Learned estimates of DFT results for known or invented materials:

[ML-r2SCAN] Hf3In3Rh2 (P-62m): stiffness matrix element C44 = 72.9 GPa
[ML-r2SCAN] Cr2NNi2 (R-3m): stiffness matrix element C44 = 84.6 GPa
[ML-r2SCAN] AuCuScSi2 (I-4m2): stiffness matrix element C44 = 67.7 GPa
[ML-r2SCAN+U+rVV10] CaCl6MnTl2 (R-3): stiffness matrix element C44 = 15.4 GPa
[ML-r2SCAN] As2CrU6 (P-62m): stiffness matrix element C44 = 76.2 GPa
[ML-r2SCAN] Ag3LaS3 (P63mc): stiffness matrix element C44 = 13.8 GPa
[ML-r2SCAN] Rb3SF (R3): stiffness matrix element C44 = 9.9 GPa
[ML-r2SCAN] SrGa4Cu2SbPd2 (I4/mmm): stiffness matrix element C44 = 33.4 GPa
[ML-r2SCAN] AuSc2Zn (P4/mmm): stiffness matrix element C44 = 63.7 GPa
[ML-r2SCAN] F6HoLiRb2 (Fm-3m): stiffness matrix element C44 = 24.1 GPa
[ML-r2SCAN] Mn4Pt5Zn (P4/mmm): stiffness matrix element C44 = 111.6 GPa
[ML-r2SCAN] Co4Er3Sn4 (C2/m): stiffness matrix element C44 = 49.6 GPa
[ML-r2SCAN] GaMn4Ru (P42mc): stiffness matrix element C44 = 96.9 GPa
[ML-r2SCAN] Bi2SiTi6 (P-62m): stiffness matrix element C44 = 63.0 GPa
[ML-r2SCAN+rVV10] Bi2SbSeY4 (P2/m): stiffness matrix element C44 = 58.1 GPa
[ML-r2SCAN+rVV10] C12H12Cl2HfN2 (P-1): stiffness matrix element C44 = 6.6 GPa
[ML-r2SCAN+rVV10] Gd2TeS2 (P-3m1): stiffness matrix element C44 = 33.4 GPa
[ML-r2SCAN+rVV10] Bi4Mn12N3Se (Im-3m): stiffness matrix element C44 = 42.2 GPa
[ML-r2SCAN] GaIrPtY3Zn3 (P-6m2): stiffness matrix element C44 = 41.9 GPa
[ML-r2SCAN] DyTa3B2 (P6/mmm): stiffness matrix element C44 = 117.6 GPa
[ML-r2SCAN] As6Bi9Mg5Y10 (Fmmm): stiffness matrix element C44 = 30.6 GPa
[ML-r2SCAN+rVV10] Cl9F3K6Rb2 (R-3): stiffness matrix element C44 = 10.2 GPa
[ML-r2SCAN and HSE06] AgO3 (Imm2): stiffness matrix element C44 = 11.2 GPa
[ML-r2SCAN] AgAu5Bi (P4/mmm): stiffness matrix element C44 = 20.9 GPa
[ML-r2SCAN] O5SiSnSr (C2/c): stiffness matrix element C44 = 46.3 GPa
[ML-r2SCAN] Cr2Mn4W3 (C2/m): stiffness matrix element C44 = 99.9 GPa
[ML-r2SCAN] B2Mg2MnRh5 (Pmna): stiffness matrix element C44 = 91.2 GPa
[ML-r2SCAN] ordered MgGa1.875Al0.125SiAs4 (I-4): stiffness matrix element C44 = 47.4 GPa
[ML-r2SCAN] AlFe2PdY2 (Amm2): stiffness matrix element C44 = 38.4 GPa
[ML-r2SCAN] CoGeSc (Pnma): stiffness matrix element C44 = 94.4 GPa
[ML-r2SCAN] AlB4Re3 (Pmmm): stiffness matrix element C44 = 183.8 GPa
[ML-r2SCAN] BaZn2 (Fd-3m): stiffness matrix element C44 = 13.8 GPa